compound	symmetry	functional	ion-clamped dielectric constant
BaTiS3	P21/c	ML-r2SCAN meta-GGA	7.96
K2Na4Be2O5	P4_2/mnm	ML-r2SCAN meta-GGA	2.63